# Predictions of a model fitted to DFT for possibly hypothetical materials (not simulated directly)

Within ML-r²SCAN, Sr19V9Bi12Rh2O19 [Cmmm, no. 65] is found to have a B0 of 67 GPa. Within ML-r²SCAN, ScYAu2Zn2 [P-3m1, no. 164] is found to have a B0 of 95 GPa.